1. monoclinic GdS<sub>4</sub>SnTl in P2<sub>1</sub>, no. 4: ML-r²SCAN+rVV10 hole DOS mass m<sub>dh</sub> 1.52 mₑ